# Approximate values from a learned model for materials that may not exist

[an ML model of an optimally tuned hybrid with spin-orbit coupling] Mg2TaNbCuO8 in C2/c: predicted bandgap energy = 4.11 eV
[ML-HSE06 hybrid DFT] tetragonal Bi₃₅In₇ZnBa₁₄As₉ in I-4m2: predicted bandgap energy = 0.00 eV